* Y3Mn6CuSn4Rh (C222, #21): ML-DFT-r2SCAN maximum plasma frequency 1.99 eV